These calculated values have been blurred a little, so none is exact.

Method: approximate HSE06 hybrid DFT; property: metastable acceptor ionization energy (0/-); structure: a Zr dopant on a Si site next to an As dopant on a Si site (Zr_Si–As_Si) in alpha-quartz silicon dioxide (P3₂21, trigonal) (remark: the host may rearrange around As_Si–Zr_Si(-1)); value: about 3.48 eV.
Approximate r2SCAN+rVV10 with HSE06 band edges | P-4m2 HgCdTe2(001) [zincblende (100)] on F-43m BP(100) | conduction-band edge of HgCdTe₂ above that of BP | about -1.48 eV
The unrelaxed W_sep obtained with approximate r2SCAN meta-GGA for a-HfO₂ covered by Ta₃Ru (remark: a learned potential made the glass) is 3.1 J m-2.
Within the approximate r2SCAN (Ansatz, unrelaxed, k points: 2) approximation, the segregation energy ΔE_seg vs. bulk for S_Si at the a-Ti₀.₅₀Si₀.₅₀/Si contact (plane 2, site 1, 4 Si neighbours, sample 14) takes the value -1.7 eV.
We consider a Ga dopant on a Mg site next to a Ga dopant on a Mg site (Ga_Mg–Ga_Mg) in magnesia, for which the approximate HSE06 hybrid DFT binding energy E_b (Ga_Mg (q = -1) + Ga_Mg (q = -1) → (Ga_Mg–Ga_Mg) (q = -2), energy cost of separating the pair) is about -0.1 eV.
When N on O's site in HfO2 (Pca21) is treated with approximate HSE06 hybrid DFT, the acceptor ionization energy (0/-) is about 1.30 eV.
For a system consisting of Bᵢ diffusion in ordered zinc-blende SiGe (q=-1), the approximate r2SCAN meta-GGA migration barrier for 3D diffusion is about 0.6 eV.
[approximate r2SCAN meta-GGA] The lowest energy found at a separation of 4.21 Å relative to the nearest-neighbor pair (charge state 0) for Al on Mg's site next to Li on Mg's site in MgO (Fm-3m) is about -0.10 eV.
Density functional theory with approximate r2SCAN+rVV10 with HSE06 band edges puts the valence-band edge of K₂PdCl₆ above that of CaSc₂O₄ for the K₂PdCl₆(100)/CaSc₂O₄(001) interface at -0.44 eV.
Approximate HSE06 hybrid DFT | an O-site vacancy next to an Al dopant on a Zn site (V_O–Al_Zn) in zinc(II) oxide | binding energy E_b (neutral pair from neutral constituents, energy cost of separating the pair) | -1.1 eV
Here the migration barrier for 3D diffusion for Heᵢ diffusion in silicon (q=0) is given by approximate r2SCAN meta-GGA as about 0.79 eV.
